formula; space group; case; method; remark; result
B4Ca2O11Sc2; C2/c; boron vacancy; ML-hybrid DFT (HSE06); further charges may be stable; (+/0) donor level above the valence band 1.90 eV
CdZnSe2; Pnma; (011) surface, from the bulk band edges; ML-hybrid DFT (HSE06); -; ionisation energy 6.14 eV
Ru3Ag; P63/mmc; (0001) surface; an ML model of the study of adsorption in HSE06+D4 (starting from r²SCAN's structures); -; ΔE_ads of S (HSE06-D4) -1.09 eV
amorphous Ge46Se36Te18; -; -; ML-r²SCAN with HSE06's shift; "a learned potential made the glass; this method failed a lab check"; predicted Tauc optical gap 0.69 eV
La2O2Se; P-3m1; terbium atom occupying a lanthanum lattice site; ML-r²SCAN with HSE06 band edges; "further charges may be stable; 4f levels left out"; acceptor ionization energy (0/-) 3.21 eV
As6Be5Sn2; Pbam; beryllium vacancy hopping, ion charge: 2, path: the easiest; ML-r²SCAN+rVV10 on a learned potential's paths; -; migration barrier Em 1.29 eV
Ni0.43Co0.34W0.15Nb0.08 amorphous alloy; -; -; ML-DFT (r2SCAN); a learned potential made the glass; formation energy E_f 0.11 eV atom⁻¹
a-Sr0.7Si0.24Zr0.06O1.3; -; -; ML-r²SCAN+rVV10; a learned potential made the glass; density ρ 4.20 g/cm^3
a-Si0.42Ba0.3Zr0.28O1.7; -; -; ML-DFT (r2SCAN); a learned potential made the glass; ε(0) 11.7
β-Y0.25In0.25Ga1.5O3/β-Al0.5In0.25Ga1.25O3, pseudomorphic on β-Al0.75Ga1.25O3(010); -; -; an ML model of a dielectric-dependent hybrid with spin–orbit coupling; this method failed a lab check; conduction band discontinuity ΔEc (positive if higher in β-Al0.5In0.25Ga1.25O3) 0.26 eV
a-Si0.45Zn0.42Zr0.13O1.58; -; -; ML-DFT (r2SCAN); a learned potential made the glass; ε(0) 9.0
amorphous zirconium hafnium scandium oxynitride (Hf/(Zr+Hf+Sc) = 0.18, Sc/(Zr+Hf+Sc) = 0.12, N/(N+O) = 0.49); -; -; ML-DFT (r2SCAN); a learned potential made the glass; ε(0) 28.2
Ir2OsSc; P4/mmm; -; ML-DFT (r2SCAN); -; predicted electronic band gap 0.00 eV
amorphous lanthanum silicon oxynitride (Si/(La+Si) = 0.28, N/(N+O) = 0.27); -; -; ML-DFT (r2SCAN); a learned potential made the glass; energy of formation -2.85 eV atom⁻¹
Ca3O4Pb; Pmmm; -; ML-DFT (r2SCAN); -; electron band mass 0.36 m_e
DyO4V; F-43m; -; ML-DFT (r2SCAN); without LO-TO splitting; highest phonon wavenumber at q = 0 (without LO–TO splitting) 955 cm^-1
crystalline Hf3AlN4 on amorphous Al2O3; -; -; ML-DFT (r2SCAN); a learned potential made the glass; work of adhesion Wad for rigid separation 1.60 J m-2
R-3m NaInS2(10-14) on Fd-3m Ge(110), fit 2; -; -; ML-r²SCAN+rVV10 with HSE06 band edges; -; valence band discontinuity ΔEv (positive if higher in NaInS2) -2.43 eV
cubic TiN(100) on a hexagonal LaSeF(0001) substrate; -; -; ML-r²SCAN+rVV10; this method failed a lab check; separation work 0.80 J m-2
MgNi2O4; Pnma; -; ML-r²SCAN+U; -; E_form -1.53 eV atom⁻¹
Pt3ScZn2; P-3m1; -; ML-DFT (r2SCAN); -; G 34.4 GPa
BaCs2O4Si; P-1; chromium atom occupying a silicon lattice site; ML-r²SCAN with HSE06 band edges; further charges may be stable; (+/0) donor level above the valence band 2.57 eV
YPt3/AlN(000-1) stack; -; -; ML-r²SCAN with HSE06 band edges; this method failed a lab check; electron injection barrier 2.87 eV
ZrIr2 on 4H-SiC(0001); -; -; ML-r²SCAN with HSE06 band edges; this method failed a lab check; electron injection barrier 1.49 eV
cubic NiSi2(110) on a cubic Co(100) substrate; -; -; ML-r²SCAN+rVV10; this method failed a lab check; separation work 3.79 J m-2
a-Cr0.47Ga0.16Se0.37; -; -; ML-r²SCAN+rVV10; a learned potential made the glass; modulus of elasticity 52.1 GPa
a-In0.59Zn0.41O1.3; -; -; ML-r²SCAN+rVV10; a learned potential made the glass; modulus of elasticity 103 GPa
crystalline WIr on ZrO2, with 7 O/nm² at the interface; -; -; ML-DFT (r2SCAN); a learned potential made the glass; work of adhesion Wad for rigid separation 2.57 J m-2
AgScSnZn; Pmmm; -; ML-DFT (r2SCAN); -; mean linear CTE at room temperature 17.7 10⁻⁶/K
Ga in the Rh matrix (T = 850 K); -; -; ML-DFT (r2SCAN); -; ΔG_seg at grain boundaries -0.32 eV
a-Ge0.41Sb0.22Se0.37; -; -; ML-hybrid DFT (HSE06); a learned potential made the glass; predicted gap without tail states 1.45 eV
W(110) on NaTaO3(001) (orthorhombic perovskite structure); -; -; ML-r²SCAN+rVV10 with HSE06 band edges; -; electron injection barrier 0.18 eV